Surrogate-model predictions

The Mg–Be complex (Mg_Ga–Be_i) in monoclinic Ga2O3 was studied in estimated HSE, where its binding energy of the complex for Mg_Ga′ + Be_i^{••} ⇌ (Mg_Ga-Be_i)^{•} (positive means attraction) equals 1.16 eV.
Within ML-predicted r²SCAN, migration of the Ge interstitial in bulk 2H-WS2 (2+ charge state) is found to have a migration barrier of 1.43 eV.
The Ag–Ca complex (Ag_Hf–Ca_Hf) in monoclinic HfO2 was studied in estimated HSE, where its binding energy of the complex for neutral pair from neutral constituents (positive means attraction) equals 0.95 eV.
Within surrogate r²SCAN, vacancy-assisted diffusion of substitutional Lu on Si sites in 4H-SiC (3+ charge state) is found to have a migration barrier of 4.7 eV.
Within ML-predicted HSE, the Zn–Mn complex (Zn_Mg–Mn_i) in MgO in Fm-3m, No. 225 is found to have a binding energy of the complex for Zn_Mg′ + Mn_i′ ⇌ (Zn_Mg-Mn_i)′′ (positive means attraction) of 0.81 eV.
Ta migration by the interstitial mechanism in GaP in F-43m (zinc-blende, charge +3) was studied in surrogate HSE, where its migration barrier equals 1.74 eV.
Nb migration by the interstitial mechanism in ZrO2 in P21/c (monoclinic, charge +1) was studied in ML-predicted HSE, where its migration barrier equals 2.65 eV.
Within ML-predicted HSE, In on W's site next to N on Se's site in 2H-WSe2 in P63/mmc is found to have a binding energy of the complex for neutral pair from neutral constituents (positive means attraction) of 0.41 eV.
Within ML-r²SCAN, migration of the Ge interstitial in zinc-blende CdTe (2+ charge state) is found to have a migration barrier of 0.79 eV.
Within ML-predicted r²SCAN, migration of the vanadium interstitial in α-quartz SiO2 (3+ charge state) is found to have a migration barrier of 0.59 eV.
Within ML-predicted HSE, the P–Cu complex (P_Ge–Cu_i) in Ge-I is found to have a binding energy of the complex for neutral pair from neutral constituents (positive means attraction) of 0.12 eV.
Within estimated HSE, Sb on Si's site next to interstitial Na in diamond cubic Si in Fd-3m (remark: shallow levels aren't counted) is found to have a (0/2+) thermodynamic transition level below the conduction band edge of 0.16 eV.
The Be–Lu complex (Be_Sr–Lu_Sr) in tetragonal SrTiO3 in I4/mcm, No. 140 was studied in estimated HSE, where its binding energy of the complex for E_F = E_v + E_g/2 (positive means attraction) equals -0.05 eV.
The Ga–N complex (Ga_Si–N_i) in zinc-blende SiGe in F-43m, No. 216 (atomically ordered alloy) was studied in ML-HSE, where its binding energy of the complex for E_F = E_v + E_g/2 (positive means attraction) equals 0.17 eV.
The Cl–Fe complex (Cl_O–Fe_Hf) in zircon-type HfSiO4 was studied in ML-predicted HSE (remark: shallow levels aren't counted), where its (0/+) thermodynamic transition level below the conduction band edge equals 6.09 eV.
Within ML-predicted HSE, the S–Na complex (S_O–Na_i) in hexagonal La2O3 in P-3m1, No. 164 (remark: shallow levels aren't counted) is found to have a (+/3+) thermodynamic transition level below the conduction band edge of 3.39 eV.